Predictions of a model fitted to DFT for known or invented materials.

When monoclinic LaWO5 in P2_1/c is calculated with ML-r2SCAN, the hole mass is 9.7 m_e.

We ran ML-r2SCAN+rVV10 on rhombohedral SiPSe3 in R-3 and found that its hole mass is 0.98 m_e.

We ran ML-r2SCAN on monoclinic K2MgTiO4 in P2/m and found that its hole mass is 1.71 m_e.

When monoclinic Na8Sb2O in C2/m is calculated with ML-r2SCAN+rVV10, the hole mass is 0.70 m_e.

We ran ML-r2SCAN on LiSrLaTe3 in Pnma and found that its hole mass is 0.88 m_e.

When monoclinic SrCa2Br6 in C2/m is calculated with ML-r2SCAN+rVV10, the hole mass is 1.69 m_e.

We ran ML-r2SCAN+U on triclinic Sr7Cu16ZnO24 in P1 and found that its hole mass is 2.15 m_e.

When Mg6Sb3IF2 in P21 is calculated with ML-r2SCAN, the hole mass is 0.78 m_e.

When K4LiHfNb3Cl24 in P-1 is calculated with ML-r2SCAN+rVV10, the hole mass is 6.8 m_e.

We ran ML-r2SCAN on monoclinic ZnBe2Se3 in Cc and found that its hole mass is 0.62 m_e.

When monoclinic LuZr2NbO8 in C2 is calculated with an ML model of a calculation of effective masses (r2SCAN on HSE06's structure, without spin-orbit coupling), the mean hole mass is 2.70 mₑ.

When tetragonal ErPSe4 in I4_1/acd is calculated with ML-r2SCAN, the hole mass is 1.26 m_e.